Q: What does ML-r2SCAN give for the (10-10) surface plane of LaPd₃Tl₂ (P6mm, hexagonal)?
A: The surface energy per unit area is 0.85 J/m2.

Q: What does ML-r²SCAN+rVV10 give for the (20-1) surface plane of AgBeGaTe₃ (Cm, monoclinic)?
A: The surface energy per unit area is 0.46 J/m2.